Approximate values from a learned model for known or invented materials:

We ran ML-r2SCAN meta-GGA on Ca2BiTaO6 [C2/m] and found that its ion-clamped dielectric constant is 4.95.
When As6 Ba4 Si3 Te1 [R3] is calculated with ML-r²SCANh, the ion-clamped dielectric constant is 8.0.